Sb3GaTe2 [Immm] was studied in ML-HSE06, where its predicted band gap equals 0.00 eV.

Ti3Ga3Co6Ge6Te2Ru [I4mm] was studied in ML-GW (G0W0 from HSE06), where its predicted band gap equals 0.12 eV.

GdSiSe3 [P21/c] was studied in ML-HSE06, where its predicted band gap equals 2.70 eV.

Within ML-HSE06, SnTa2O6 [C2/m] is found to have a predicted band gap of 3.30 eV.

Within ML-HSE06, Ra6Ga2TeO12 [C2/m] is found to have a predicted band gap of 3.46 eV.

SrTi2Ta4N10 [Cm] was studied in ML-G0W0 with spin-orbit coupling, where its predicted band gap equals 2.04 eV.

As4(C2O4)(SiO4)2·2H2O [P2_1/c] was studied in ML-HSE06, where its predicted band gap equals 5.27 eV.

Within ML-HSE06, Sm3BiO6 [R-3] (remark: 4f levels left out) is found to have a predicted band gap of 3.84 eV.

Mg5Sc10PaN3O12 [Pnma] was studied in ML-HSE06, where its predicted band gap equals 0.00 eV.

Within ML-HSE06, CsKSnBi [Pbcm] is found to have a predicted band gap of 0.21 eV.

ZnPdSiS4 [Ama2] was studied in ML-HSE06, where its predicted band gap equals 2.16 eV.

Zn3CuF8 [C222] was studied in ML-HSE06, where its predicted band gap equals 4.76 eV.

Within ML-HSE06, Sn2O3 (tin sesquioxide) [Iba2] is found to have a predicted band gap of 2.45 eV.

SrSm2O4 (strontium samarium oxide) [Pnma] was studied in ML-HSE06 (remark: 4f levels left out), where its predicted band gap equals 5.03 eV.

Hf2TiN [Immm] was studied in ML-HSE06, where its predicted band gap equals 0.00 eV.

Th4U4AgTe8Au [P3m1] was studied in ML-HSE06, where its predicted band gap equals 0.00 eV.

Within ML-HSE06, Ca4AlGaSb2O12 [R-3] is found to have a predicted band gap of 4.52 eV.

Within ML-HSE06, RbAcAmAg2Cl13 [Amm2] is found to have a predicted band gap of 0.97 eV.

Within ML-HSE06, Y2TeS2 [Fdd2] is found to have a predicted band gap of 2.18 eV.

SrMgCdP2 [P2_1/m] was studied in ML-GW (G0W0 from HSE06), where its predicted band gap equals 2.30 eV.

K2CrSiAsSe6 [P-1] was studied in ML-HSE06, where its predicted band gap equals 2.14 eV.

SrTaSbO6 [P-31c] was studied in ML-GW (G0W0 from r2SCAN), where its predicted band gap equals 5.70 eV.

Within ML-HSE06, LuIn7Se20 [Cm] is found to have a predicted band gap of 1.56 eV.

Within ML-DD-r2SCANH with spin-orbit coupling, SnSi2O6 [C2/c] is found to have a predicted band gap of 7.55 eV.

Lu6Te2Au [C2/m] was studied in ML-HSE06, where its predicted band gap equals 0.00 eV.

Within ML-HSE06, Zr5CrN6 [C2/m] is found to have a predicted band gap of 0.00 eV.

C36H42O2 [P-1] was studied in ML-DD-RSH-CAM, where its predicted band gap equals 4.96 eV.

Within ML-HSE06, AgCrZrS4 [Imma] is found to have a predicted band gap of 1.38 eV.

TlGaSe2 (thallium gallium diselenide) [Cc] was studied in ML-GW (G0W0 from r2SCAN), where its predicted band gap equals 2.40 eV.

Within ML-HSE06, Sc12Cr2GeSe3O6 [I4mm] is found to have a predicted band gap of 0.00 eV.

LiPF6·3H2O [P63mc] was studied in ML-HSE06, where its predicted band gap equals 8.30 eV.

Within ML-HSE06, Ca3AgP [Pnma] is found to have a predicted band gap of 0.00 eV.